Estimates, from a fitted model

The tabulated ML-estimated longitudinal velocity of GaTb<sub>3</sub>P<sub>4</sub> is 5.4 km/s.